Estimates, from a fitted model

# ML-estimated Debye temperature [kelvin]; ML-estimated compression modulus [GPa]; ML-estimated volume per atom V₀ [Å³]; ML-estimated melting temperature T_m [K]
Ce₃Si₁₃Ir₄ (Pm3̄n, no. 223), 370 147 16.8 1800
Nb0.52Mn2.48, 420 139 13.3 1600
MnSiTe, 250 39.1 23 1200
Ti₂PbN, 300 140 15.1 1800
LaHf₃Ni₁₂B₇, 460 195 11.3 1800
NbCrB4, 900 259 8.4 2600
Br14H2Os3, 110 9.6 28 410
V₂CoP, 540 211 12.0 1800
Ni₄Sb₃.₅₇Sn₈.₄₃ (Im3̄, no. 204), 250 82 22 890
Y₂Pb₂O₇ (Fd3̄m, no. 227), 410 164 13.6 1800
Mo₃P₂O₁₃, 440 46.3 12.5 1100
Rh₃Se₄ (C2/m, no. 12), 270 100 18.0 1200
YPtSn, 260 118 21 2000
CePtIn3.88Zn0.12, 200 78 23 1300
Ni₀.₀₁Cu₀.₉₉ (Fm3̄m, no. 225), 350 140 11.7 1300
Sc2Ir2O7, 450 222 10.9 1900
LuAuZn₄, 270 100 17.0 1200
MoTe1.7Se0.3, 210 41.8 24 1400
As0.95Pt0.05, 290 65 21 860
V₂Al₂₀Au, 430 98 16.3 1200
AsPdPb₂, 160 66 23 780
Fe₂GeN, 410 161 11.0 1200
Sr₆Sb₂Mo, 190 30.3 36 1400
CrPdSe, 210 91 16.9 1200